Properties predicted by machine learning for materials that may not exist

With ML-r²SCAN+rVV10 with HSE06 band edges, we obtain for Mo(110) on top of LiTaO₃(10−10) an electron barrier of 1.0 eV. Calculations on Ti₂FeNiSb₂ (I-42d, no. 122) with ML-r2SCAN yield a hole mass of 2.0 m_e. With ML-r²SCAN+rVV10 with HSE06 band edges, we obtain for the cubic La₂Hf₂O₇(110)/hexagonal AlN(10-10) heterointerface a valence offset (film less substrate) of -0.8 eV. With ML-r²SCAN with HSE06's shift, we obtain for amorphous Ge44Al36Zr11Zn9 oxide (remark: a learned potential made the glass; this method failed a lab check) an estimated Tauc gap of 4.7 eV. With ML-HSE06, we obtain for Li₂LaTcN₄ (Pmn2₁, no. 31) an estimated band gap of 2.9 eV. With ML-HSE06, we obtain for Ni₂CuReN₄ (P2₁/m, no. 11) an estimated band gap of 0.9 eV. With ML-r2SCAN, we obtain for La₆As₂N(11-3) (P2₁/c, no. 14) a surface energy of 0.8 J/m². With ML-r²SCAN+rVV10, we obtain for monolayer Bi2Te3 on Bi(0001) a unrelaxed work of separation of 0.3 J/m².